Properties predicted by machine learning for materials that may not exist (not first-principles results):

ML-r2SCAN+SOC run on Y2SeS2 in Immm finished: electronic band gap at the r2SCAN+SOC level = 2.28 eV
ML-r2SCAN+SOC run on NaLi6V3Ag2O12 in Imm2 finished: electronic band gap at the r2SCAN+SOC level = 2.40 eV
ML-r2SCAN+SOC run on monoclinic Zr(AsO4)Cl in C2/m finished: electronic band gap at the r2SCAN+SOC level = 4.05 eV
ML-r2SCAN+SOC run on orthorhombic NaCuAsO4 in Imma finished: electronic band gap at the r2SCAN+SOC level = 1.53 eV
ML-r2SCAN+SOC run on triclinic C13H11BrN2O in P-1 finished: electronic band gap at the r2SCAN+SOC level = 2.99 eV
ML-r2SCAN+SOC run on SrBe2Sb2 in P-3m1 finished: electronic band gap at the r2SCAN+SOC level = 0.23 eV
ML-r2SCAN+SOC run on triclinic C9H10BrNO in P-1 finished: electronic band gap at the r2SCAN+SOC level = 3.17 eV
ML-r2SCAN+SOC run on CsLaTl4PtS6 in P1 finished: electronic band gap at the r2SCAN+SOC level = 1.19 eV